{"formula": "Sn", "sg": "I4₁/amd", "case": "dilute La dopant", "xc": "ML-r²SCAN", "solution energy E_sol (elemental solute reference) [eV]": -1.61}
{"formula": "fcc Co", "case": "dilute Si dopant", "xc": "ML-r²SCAN", "solution energy E_sol (elemental solute reference) [eV]": -1.11}